According to ML-HSE06 hybrid DFT, TiGe5 [P2/m] has a predicted energy gap of 0.00 eV.
At the ML-r²SCAN+rVV10 level, GeAsPSe glass (atomic ratio Ge:As:P:Se = 9:26:6:59) (remark: a learned potential made the glass) shows a Young's modulus of elasticity of 15.3 GPa.
At the ML-r²SCAN+rVV10 with HSE06 band edges level, rhombohedral InSe(0001) covered by Pt2Ge3(100) (remark: this method failed a lab check) shows a barrier height Φ_Bn of -0.06 eV.
According to ML-r2SCAN meta-GGA, ZrO2 with a crystalline Hf3MoC4 metal gate (remark: a learned potential made the glass; this method failed a lab check) has an effective work function of 4.01 eV.
At the ML-r2SCAN meta-GGA level, the (110) face of Ac2MgGeSe6 [Cmc2_1, no. 36] shows a VBM depth below vacuum of 5.38 eV.
At the ML-HSE06 hybrid DFT level, the lithium silver zirconium selenide LiAg3ZrSe4 [P-43m, no. 215] shows a predicted energy gap of 2.43 eV.
According to ML-r2SCAN meta-GGA, the (331) face of radium thorium oxide Ra6ThO8 [Fm-3m, no. 225] (from the bulk band edges) has a VBM depth below vacuum of 2.98 eV.
According to ML-HSE06 hybrid DFT, the lithium cadmium vanadium telluride Li3Cd4VTe8 [P-4, no. 81] has a predicted energy gap of 0.96 eV.